Machine-learning estimates, not calculations

I_Si with a neighbouring V_Si, q = +1 in 4H-SiC was studied in ML-r2SCAN, where its migration enthalpy equals 5.91 eV. B atom at an interstitial site with charge +3 in Cu2O (Pn-3m) (cuprite) was studied in estimated HSE06, where its diffusion barrier equals 0.92 eV. The +4 state of diffusing Ru interstitials in In0.5Ga0.5As, with In and Ga in alternate (001) planes (the real alloy is mostly random) was studied in estimated r2SCAN, where its migration barrier equals 1.37 eV. Fe_int carrying total charge +1 in Si2N2O (orthorhombic) was studied in surrogate HSE06, where its migration barrier equals 0.45 eV. Se substituting O and migrating via a O vacancy carrying total charge 0 in Al2O3 (corundum) was studied in ML-r2SCAN, where its migration barrier equals 4.79 eV. Within surrogate HSE06, S_i [-2] in tetragonal ZrO2 is found to have a migration barrier of 1.22 eV. The interstitial Sn atom, q = +1 in ZnTe (zinc-blende) was studied in ML-predicted r2SCAN, where its migration barrier equals 0.84 eV. Ge(Ni) diffusing via V(Ni) in orthorhombic NiSi was studied in ML-r2SCAN, where its migration enthalpy equals 2.35 eV. The +4 state of interstitial Sn atoms in ZnS (zinc-blende) was studied in estimated r2SCAN, where its migration barrier equals 1.84 eV. Zr(i)(+3) in CdTe (zinc-blende) was studied in surrogate HSE06, where its activation energy for migration equals 1.46 eV. Within ML-estimated HSE06, As interstitial in the +1 charge state in anatase TiO2 is found to have a migration barrier of 1.23 eV. Within ML-predicted r2SCAN, interstitial Mo atoms carrying total charge +1 in β-Ga2O3 is found to have a diffusion barrier of 0.8 eV. Within ML-predicted r2SCAN, C in interstitial configuration carrying total charge +4 in AlN (wurtzite) is found to have a rate-limiting migration barrier of 1.81 eV. Within ML-predicted r2SCAN, manganese migration by the interstitial mechanism in HfSiO4 (I41/amd) (zircon-type, charge +2) is found to have a hopping barrier for long-range diffusion of 0.43 eV. Within ML-predicted r2SCAN, the interstitial Nb atom [+1] in diamond is found to have a migration enthalpy of 3.19 eV. Within ML-predicted r2SCAN, Te substituting C and migrating via a C vacancy in rock-salt TiC is found to have a hopping barrier for long-range diffusion of 5.34 eV.